Note: every value here is a machine-learned estimate of the named method's result; none was calculated or measured. Some random noise has been added.

If you need the interface segregation energy (referenced to the dopant inside the semiconductor, negative if the best interface site attracts it) for an interface between Ni3Ge and Si(111) containing an interstitial Na atom (remark: an idealized interface), surrogate r2SCAN gives -1.40 eV.
For one Pd atom in an interstitial position at the interface of Ge(111) with an overlayer of TiSi (remark: an idealized interface), we find the surrogate r2SCAN interface segregation energy (referenced to the dopant inside the semiconductor, negative if the best interface site attracts it) to be -1.64 eV.
The value we adopt for the surrogate r2SCAN segregation energy (dopant energy at the best interface site minus that inside the semiconductor) of an interface between CrGe and Si(111) containing interstitial Cu (remark: an idealized interface) is -0.9 eV.
For substitutional Bi on the Si site at the Er/Si(111) interface (remark: an idealized interface), the segregation energy (best interface site versus semiconductor bulk, negative values favour pile-up) expected from surrogate r2SCAN is -0.5 eV.
This section concerns the ScPd2Ga (relaxed from COD 1523491)/Si(001) interface with one N atom in place of a host Si atom (remark: an idealized interface), whose segregation energy per atom (most stable interface position minus a position inside the semiconductor) in surrogate r2SCAN is about -3.33 eV.
If surrogate r2SCAN is used for the Ta interstitial at the interface of SiGe(001) with an overlayer of Yb (remark: an idealized interface), the resulting bulk-to-interface segregation energy is about -1.2 eV.
We consider one vanadium atom in an interstitial position where ZrNi3 meets Si(001) (remark: an idealized interface), for which the surrogate r2SCAN interface segregation energy (referenced to the dopant inside the semiconductor, negative if the best interface site attracts it) is about -1.89 eV.
Method: surrogate r2SCAN; property: interface segregation energy; structure: interstitial Mo sitting between the Ca film and the Si(111) surface (remark: an idealized interface); value: about -1.33 eV.
For the segregation energy of the VIr/SiGe(001) interface with the Zn interstitial (remark: an idealized interface), surrogate r2SCAN yields about -2.3 eV.
According to surrogate r2SCAN, the segregation energy per atom (most stable interface position minus a position inside the semiconductor) for one B atom in place of a host Si atom where HfH2 meets Si(001) (remark: an idealized interface) equals -1.36 eV.
With surrogate r2SCAN, the interface segregation energy (referenced to the dopant inside the semiconductor, negative if the best interface site attracts it) for an extra B atom between lattice sites at the interface of Ge(001) with an overlayer of LaGa2 (remark: an idealized interface) is -2.8 eV.
Result for the Mg_Ge substitutional defect placed at the CoSi2 (fluorite type)-on-Ge(111) interface (remark: an idealized interface), surrogate r2SCAN level, bulk-to-interface transfer energy (dopant energy at the best interface site minus that in the semiconductor): about -1.0 eV.
Checked the surrogate r2SCAN interface segregation energy for an interstitial Cr atom at the interface between Er5Si3 (Mn5Si3 type) and Si(111) (remark: an idealized interface) and got -2.4 eV.
Going by surrogate r2SCAN, the interface segregation energy for the F interstitial at the interface between NiSi2 and SiGe(110) (remark: an idealized interface) should be about -0.3 eV.
The value we adopt for the surrogate r2SCAN segregation energy per dopant atom of an interstitial Li atom at the plane of contact between TiPt8 and SiGe(110) (remark: an idealized interface) is -1.0 eV.
Question: For the Yb/Si(110) interface with interstitial H (remark: an idealized interface), what is the dopant segregation energy (best interface site relative to the semiconductor interior, negative if the interface is preferred) in surrogate r2SCAN? Answer: about -2.2 eV.
The entry for an interface between Pt3Si (cementite type) and SiGe(110) containing Sb on the Si sublattice (remark: an idealized interface) records the surrogate r2SCAN segregation energy (minimum dopant energy over interface sites minus its energy within the semiconductor) as -1.06 eV.
